According to ML-r2SCAN+D3, amorphous Ga30Si20S50 (remark: a learned potential made the glass) has a predicted Eg excluding tail states of 2.0 eV.
According to ML-r2SCAN, from the Fermi surface, CoCd4Cl3 [Amm2] has a ⟨ωp⟩ of 1.4 eV.
At the ML-r2SCAN+U level, K2PaCl6 [P-3m1] shows a hole effective mass mp* of 35 m0.
According to ML-r2SCAN meta-GGA, LiY2ZrON3 [R3m] (remark: without LO-TO splitting) has a top zone-centre optical mode of 666 cm⁻¹.
At the ML-r2SCAN+rVV10 level, the (10-1) C13H14Cl2N2Pb surface [P21/m] (from the bulk band edges) shows an ionization energy of 5.8 eV.
According to ML-r2SCAN meta-GGA, CaPt2Ga [R-3m] has a predicted energy gap of 0.0 eV.
At the ML-r2SCAN+rVV10 level, RuAl(110) on Al2O3(0001) (corundum structure) (remark: this method failed a lab check) shows a separation work of 1.4 J/m^2.
At the ML-r2SCAN+rVV10 level, Cmcm CrB(111) on P21/c Ag2SiS3(001) (remark: this method failed a lab check) shows an ideal work of separation (W_sep) of 1.1 J/m^2.
According to ML-r2SCAN meta-GGA, the (0001) CsZrReN4 surface [R-3m] has an ionization energy of 3.7 eV.
At the ML-r2SCAN+rVV10 level, the (311) Ta4Ga2N surface [Pbam] shows a work function φ of 4.2 eV.
At the ML-r2SCAN meta-GGA level, SiO2/HfO2 (amorphous, oxide dipole layer with Mg/Sc = 50/50, Mg + Sc dose: 10.9×10¹⁴ atoms/cm²) (remark: a learned potential made the glass; this method failed a lab check; the HfO2 is largely crystalline) shows a shift in threshold voltage of -0.26 V.
According to ML-r2SCAN meta-GGA, the (2-1-13) surface of Na2Be(CO3)2 [R-3] (from the bulk band edges) has an ionization energy of 6.4 eV.